* monoclinic ScAu2Zn2 (C2): ML-r2SCAN estimated E_gap 0.00 eV
* C16H10Fe4O12Se4 (P-1): ML-r²SCAN+rVV10 estimated E_gap 1.49 eV
* triclinic RbAg2VSe3Te (P1): ML-r2SCAN enthalpy of formation -0.66 eV/atom
* triclinic Rb2PbCl6 (P-1): ML-r²SCAN and r²SCAN+rVV10 static dielectric constant 7.0